Neural-network predictions for known or invented materials (not simulated directly):

Calculations on the (100) surface of Ta10Cu3MoPt9Rh16 in F-43m with ML-r²SCAN yield a surface energy of 2.53 J/m².
With an ML model of the study of a defect (r²SCAN, against HSE06's band edges), we obtain for an aluminum-for-germanium substitution in orthorhombic ordered Sn<sub>0.75</sub>Ge<sub>0.25</sub>O<sub>2</sub> in Immm (remark: further charges may be stable) a defect's formation energy in mid-gap, under the growth that favours it of 1.11 eV.